Estimates from a network trained on simulations for real and hypothetical materials:

We ran ML-DFT (PBEsol) on Sr4MnB4Mo4C6 (P4/nmm) and found that its formation energy is -0.18 eV per atom. When a Fe(110)/Nb-terminated 211 MAX-type Nb2AlC(0001) stack is calculated with ML-r²SCAN+rVV10 (remark: this method failed a lab check), the work of separation is 5.06 J/m². We ran ML-r²SCAN+rVV10 on an Al3Sc(111)/FeB-type TiB(210) stack (remark: this method failed a lab check) and found that its work of separation is 3.10 J/m². When orthorhombic Zr4Cu2Sn5 intermetallic (Cmmm, orthorhombic) is calculated with ML-r2SCAN meta-GGA, the plasma frequency is 2.80 eV. When monoclinic Ca2IrTaO6 (calcium iridium tantalum oxide) (P21/c, monoclinic) is calculated with ML-r2SCAN meta-GGA, the shear modulus is 81 GPa. We ran ML-r²SCAN+rVV10 on a-Si-Ge-O-N (cation ratio Si:Ge = 62:38, N/(N+O) = 0.35) (remark: a learned potential made the glass) and found that its density is 3.25 g/cm³. We ran ML-r²SCAN+rVV10 with HSE06 band edges on hexagonal La(0001) on GaSb(110) (remark: this method failed a lab check) and found that its electron barrier is 0.43 eV. We ran ML-r²SCAN+rVV10 on monoclinic LiInSnTe4 (lithium indium tin telluride) (P21/c, monoclinic) and found that its bulk modulus is 19.8 GPa. We ran ML-r2SCAN meta-GGA on rhombohedral WB6O12 (R-3, rhombohedral) and found that its mean electron effective mass is 7.0 electron masses. We ran ML-r2SCAN meta-GGA on Pd5B2 on a Si(001) substrate, with N segregation and found that its interface energy is -0.04 J/m². When Au(111) on ZrSi(210) (FeB structure) is calculated with ML-r²SCAN+rVV10 (remark: this method failed a lab check), the work of separation is 2.57 J/m². We ran ML-HSE06 hybrid DFT on orthorhombic Cs2PbSnBi2 intermetallic (Pmmn, orthorhombic) and found that its electronic permittivity is 9.6.